Predictions of a model fitted to DFT for possibly hypothetical materials (not first-principles results)

crystal; method; remark; electron barrier [eV]
ScNiGa2/O-terminated diamond(110) stack; ML-r2SCAN with HSE06 band edges; this method failed a lab check; 3.85
Zr6FeAl2 on 4H-SiC(000-1); ML-r2SCAN with HSE06 band edges; this method failed a lab check; 1.31
AuZn/ZnO(0001) stack; ML-r2SCAN with HSE06 band edges; this method failed a lab check; -0.06
CaSi2 on ZnO(10-10); ML-r2SCAN with HSE06 band edges; this method failed a lab check; -0.35
ScSe/N-terminated diamond(110) stack; ML-r2SCAN with HSE06 band edges; this method failed a lab check; 2.50
ScSn2/6H-SiC(0001) stack; ML-r2SCAN with HSE06 band edges; this method failed a lab check; 1.00
Ni2Ga3/4H-SiC(000-1) stack; ML-r2SCAN with HSE06 band edges; this method failed a lab check; 1.49
TiSi/3C-SiC(001) stack; ML-r2SCAN with HSE06 band edges; this method failed a lab check; 0.29
Nb3Te4 on Ga2AsSb(001); ML-r2SCAN with HSE06 band edges; this method failed a lab check; 0.25
PdTe2/CdS(0001) stack; ML-r2SCAN with HSE06 band edges; this method failed a lab check; 0.45
HfN on Ge(111); ML-r2SCAN with HSE06 band edges; this method failed a lab check; 0.62
TiB2/Ge(111) stack; ML-r2SCAN with HSE06 band edges; this method failed a lab check; 0.62